Surrogate-model predictions

Calculations on a complex of substitutional C on the Y sublattice and a Ca atom occupying an Y site in bixbyite Y2O3 with ML-predicted HSE06 yield a binding energy (positive if they attract) (C_Y(+2) + Ca_Y(-1) → C_Y–Ca_Y(+1)) of 1 eV.
With ML-estimated HSE06, we obtain for a Ni atom occupying a W site next to a Be interstitial in bulk 2H-WSe2 a pair binding energy for a Fermi level at mid-gap of 1.47 eV.
With surrogate HSE06, we obtain for Sb on La's site next to Si on La's site in rhombohedral LaAlO3 an energy gain upon Sb_La(0) + Si_La(+1) → Sb_La–Si_La(+1) of 0.66 eV.
Calculations on a nearest-neighbor pair of a C_S substitution and C at a S site in zinc-blende ZnS (space group F-43m) with estimated HSE06 yield a charge-conserving binding energy for C_S(-2) + C_S(-1) → C_S–C_S(-3) of -0.34 eV.
Calculations on the first-neighbour pair formed by N occupying one Ge site and one Sb atom in place of a host Si atom in SiGe, ordered as zinc blende (the real alloy is random) with surrogate HSE06 yield a charge-neutral pair binding energy of 1.61 eV.
Calculations on Hf_int in charge state +4 in rhombohedral YOF with ML-HSE06 yield a migration barrier of 2.37 eV.
Calculations on a complex of Hf substituting for In and a W_In substitution in zinc-blende InP (space group F-43m) with ML-HSE06 yield a binding energy for E_F pinned at the conduction band's bottom of 0.18 eV.
Calculations on iodine on the germanium site paired with zinc at a germanium site in diamond-cubic Ge (space group Fd-3m) with ML-predicted HSE06 (remark: shallow levels aren't counted) yield a +1/0 thermodynamic level (from VBM) of 0.68 eV.
Calculations on Al in place of one Ga atom paired with a B atom occupying a Ga site in crystalline InGaZnO4, with Ga and Zn ordered in rows with ML-estimated HSE06 yield a binding energy of the complex formed via Al_Ga(0) + B_Ga(0) → Al_Ga–B_Ga(0) of 0.03 eV.
With estimated HSE06, we obtain for a nearest-neighbor pair of a manganese atom at an interstitial site and lanthanum replacing an indium atom in bixbyite In2O3 an association energy for La_In(0) + Mn_i(+1) → La_In–Mn_i(+1) of 0.2 eV.
Calculations on a Cl_i interstitial next to an extra, interstitial Li atom in C (space group Fd-3m) with ML-predicted HSE06 (remark: shallow levels aren't counted) yield a (+1/0) level measured from the valence band maximum of 3.11 eV.
Calculations on Zn(i) carrying total charge 0 in ZrO2 (space group P42/nmc) (tetragonal) with ML-r2SCAN yield a migration barrier of 1.24 eV.
Calculations on Cr migration by the interstitial mechanism in TiO2 (space group P42/mnm) (rutile, charge +2) with surrogate r2SCAN yield a migration energy of 1.76 eV.
Calculations on substitutional Y on the Ga site as a nearest neighbour of a single Fe atom replacing Ga in hexagonal GaN with ML-estimated HSE06 yield a pair binding energy at total charge +1 of 0.13 eV.
Calculations on O-site P with an adjacent O vacancy, q = -1 in Al2O3 (θ-phase) with ML-r2SCAN yield an energy barrier for diffusion (excluding formation) of 4.23 eV.
With ML-estimated HSE06, we obtain for a vacancy left by a missing S atom and La on the W sublattice on neighbouring sites in 2H-WS2 (remark: shallow levels aren't counted) a 0/-1 ionization level above the VBM of 0.66 eV.
With ML-estimated HSE06, we obtain for the Ag-on-Ga substitution directly beside As substituting for Ga in zinc-blende GaAs (remark: shallow levels aren't counted) a location of ε(0/-1) above the valence band edge of 0.97 eV.
With estimated HSE06, we obtain for the nearest-neighbour configuration of W substituting for Ga and Zn occupying one Ga site in zinc-blende GaSb (space group F-43m) a pair binding energy (W_Ga(+1) + Zn_Ga(-1) → W_Ga–Zn_Ga(0)) of 0.23 eV.
With ML-HSE06, we obtain for Zr on the Ga sublattice and Cr at an interstitial site on neighbouring sites in beta-Ga2O3 (remark: shallow levels aren't counted) a +3/+2 ionization level above the VBM of 2.38 eV.
With ML-HSE06, we obtain for B on Si's site next to Sc on Si's site in silicon a binding energy (positive if they attract) (Fermi level at the conduction band's bottom) of -0.14 eV.
With estimated HSE06, we obtain for the nearest-neighbour configuration of substitutional F on the C site and O substituting for C in 4H-SiC a fixed-charge binding energy (q = +5) of -1.98 eV.
Calculations on the O vacancy paired with an extra, interstitial Co atom in monoclinic HfO2 with ML-predicted HSE06 yield a fixed-charge binding energy (q = +2) of 0.56 eV.
Calculations on an extra F atom between lattice sites next to Ge substituting for Si in zircon-type ZrSiO4 with ML-predicted HSE06 (remark: shallow levels aren't counted) yield a E(+1/0) − E_VBM of 0.72 eV.
With ML-predicted HSE06, we obtain for a Ga atom occupying a Sn site paired with a Cr_i interstitial in cassiterite (SnO2) (remark: shallow levels aren't counted) a location of ε(+1/0) above the valence band edge of 2.81 eV.
Calculations on Ge on interstitial sites carrying total charge +1 in AlAs (space group F-43m) (zinc-blende) with ML-r2SCAN yield a migration energy of 0.88 eV.
Calculations on substitutional tungsten on the hafnium sublattice paired with a sodium interstitial in HfZrO4 (space group Pc) (an ordered alloy) with ML-estimated HSE06 (remark: shallow levels aren't counted) yield a transition level above valence band (-3/-5) of 5.36 eV.
Calculations on a Be atom occupying a Ga site paired with a Co_i interstitial in zinc-blende GaP with estimated HSE06 (remark: shallow levels aren't counted) yield a transition level above valence band (0/-1) of 2.22 eV.
With ML-estimated HSE06, we obtain for carbon at a zinc site paired with an extra, interstitial nickel atom in wurtzite ZnO a Fermi-level-dependent binding energy at the valence band's top of -0.81 eV.
With ML-HSE06, we obtain for F substituting for N with the Cd_Si substitutional defect as its nearest neighbour in orthorhombic Si2N2O an energy gain upon Cd_Si(-2) + F_N(-2) → Cd_Si–F_N(-4) of -1.13 eV.
With ML-estimated HSE06, we obtain for a complex of arsenic at a boron site and a vacant arsenic site in zinc-blende BAs a binding energy (positive if they attract) (As_B(+1) + v_As(0) → As_B–v_As(+1)) of 3.11 eV.
With estimated HSE06, we obtain for the Na_Ca-Li_i complex in fluorite CaF2 a neutral complex dissociation energy of 8.69 eV.
Calculations on the interstitial Cu atom [+2] in α-quartz SiO2 with ML-predicted r2SCAN yield a migration barrier of 0.12 eV.